ML estimates (not simulated directly):

compound; space group; system; method; remark; transition level above valence band (0/-1) [eV]
HgBi4P4S; R3m; Ni on Bi's site; ML-r²SCAN+rVV10 with HSE06 band edges; further charges may be stable; 0.18
TlAuS2; I-42d; Tl vacancy; ML-DD-RSH-CAM; further charges may be stable; 0.08
Rb₂K₂ZnSb₂; No. 166; Ba(Rb); ML-HSE06; further charges may be stable; 1.72
Ag2BeSiSe4; I-4; Li on Be's site; ML-r²SCAN with HSE06 band edges; further charges may be stable; 0.15